Task: estimate the ML-DFT (r2SCAN) result for Bi and Te on each other's sites in BiTeO4 (C2) (charge: 0).
Answer: formation energy of a close antisite pair 0.2 eV

Task: estimate the ML-r2SCAN with HSE06's shift result for melt-quenched amorphous Te₀.₃₇Se₀.₂₈Bi₀.₂₆Sn₀.₀₉ (remark: a learned potential made the glass; this method failed a lab check).
Answer: estimated Tauc-plot optical bandgap 0.8 eV